Within ML-r2SCAN+rVV10, the (011) facet of orthorhombic Ag₂K₂SiS₄ (Fddd, #70) is found to have an ionization energy of 4.4 eV.

Within ML-r2SCAN+rVV10, amorphous Si69Ca31 oxynitride with 29% N (remark: a learned potential made the glass) is found to have a gravimetric density of 2.8 g/cm³.

Within ML-r2SCAN+rVV10, the Si_Te + Te_Si antisite pair in trigonal Si₂Te (P31m, #157) (charge: 0) is found to have a swap energy ΔE_swap for two nearby atoms of 1.3 eV.

Within an ML model of a dielectric-dependent hybrid+SOC, the interface of Sr₀.₅Pb₀.₅TiO₃ with Sr₀.₅Pb₀.₅Zr₀.₇₅Ti₀.₂₅O₃ grown on PbZr₀.₇₅Ti₀.₂₅O₃(001) (remark: this method failed a lab check) is found to have a VBO (first layer relative to the second layer) of 0.1 eV.

Ba2Zr6O11N2 (Cm) was studied in ML-r2SCANh (remark: without LO-TO splitting), where its highest Γ-point phonon frequency equals 825 1/cm.

monoclinic indium dysprosium sulfide (InDy₂S₅) (C2/c, #15) was studied in ML-r2SCAN, where its formation enthalpy equals -1.7 eV/atom.

The Si_Nb + Nb_Si antisite pair in tetragonal lithium niobium silicide (Li₅Nb₃Si₄) (P4/mmm, #123) (charge: 0) was studied in ML-r2SCAN, where its swap energy ΔE_swap for two nearby atoms equals 2.7 eV.

P-3m1 PtSe2(0001) on F-43m AlAs(110) was studied in ML-r2SCAN+rVV10 (remark: this method failed a lab check), where its work of separation W_sep equals 0.3 J/m².

Within ML-r2SCAN, Ba2GdBiO6 (C2/m) is found to have a static dielectric constant κ of 24.

amorphous Y₀.₆Sb₀.₄O₁.₉ on a GaN substrate was studied in ML-r2SCAN with hybrid band edges (remark: a learned potential made the glass; this method failed a lab check), where its electron barrier height equals 0.6 eV.

Interstitial P in Cs5GeP3 (Pnma) was studied in ML-r2SCAN with HSE06 band edges (remark: further charges may be stable), where its (+/0) thermodynamic transition level above the valence band edge equals 0.4 eV.

Within ML-r2SCAN+rVV10, the (103) facet of tetragonal beryllium indium aluminum sulfide (BeInAlS₄) (I4̄, #82) is found to have a surface energy of 0.8 J/m².

Within ML-r2SCAN, monoclinic Nb-Ru-Cu compound NbRu₂Cu₂ (C2/m, #12) is found to have an estimated band gap Eg of 0.0 eV.

Within ML-r2SCAN+rVV10 with HSE06 band edges, a film of CuAu(101) on B-type pentoxide-structured Ta₂O₅(110) is found to have an n-SBH of 2.2 eV.

Bi₂₁Ge₁₀As₂₅Se₄₄ glass was studied in ML-r2SCAN+rVV10 (remark: a learned potential made the glass), where its formation energy equals -0.1 eV/atom.

orthorhombic zirconium tin oxide (ZrSn₂O₆) (Pmn2₁, #31) was studied in ML-r2SCAN, where its bulk modulus equals 205 GPa.